Approximate values from a learned model for known or invented materials:

When CaRuIrC2 (space group I-4m2) is calculated with ML-r²SCAN, the estimated band gap is 0.00 eV.